Properties predicted by machine learning for materials that may not exist.

Calculations on Bi1 F6 Ga1 Zn1 [No. 143] with ML-HSE yield a predicted band gap of 4.15 eV.